The numbers that follow are not calculations or measurements: all are machine-learned estimates of what the specified method would give. Some random noise has been added.

In the estimated r2SCAN+rVV10 description of the Ni(001)/SrO-ended cubic perovskite-type SrTiO3(001) interface with S at 0.38 monolayer coverage (remark: this method failed a lab check: a work of adhesion's change between two substrates), the relaxed film-substrate work of separation is about 0.7 J/m2.
For the Ba(110)/Y-ended YB2(11-21) (aluminium diboride structure) interface after the addition of H at 0.93 monolayer coverage (remark: not checked against measurements), the relaxed adhesion energy (work per area to split the interface, minimized over which surface keeps the impurity) at the estimated r2SCAN level of theory is 0.98 J/m².
Next is a layer of Au(001) on a substrate of ScB2(10-11) (aluminium diboride structure) with 4.3 O atoms per square nanometre sandwiched between them (remark: this method has passed no lab check, and failed one on pairs that react), where estimated r2SCAN+rVV10 puts the interfacial work of separation (both surfaces relaxed, impurity retained by the one that binds it more strongly) at 1.8 J/m².
As for the nearest-neighbour configuration of the B-on-Ge substitution and Sr substituting for Si in SiGe (F-43m), the complex binding energy (sum of the two neutral formation energies minus that of the neutral pair) with estimated HSE06 comes out at 1.0 eV.
As for a substitutional Si atom in the interfacial region of Zr2Si (relaxed from COD 2310931)/Ge(001) (remark: an idealized interface), the bulk-to-interface transfer energy (dopant energy at the best interface site minus that in the semiconductor) with estimated r2SCAN comes out at -0.26 eV.
For interstitial H at the Si(111) face beneath a layer of BaGe (relaxed from COD 2311050) (remark: an idealized interface), we find the estimated r2SCAN interfacial dopant segregation energy to be -1.2 eV.
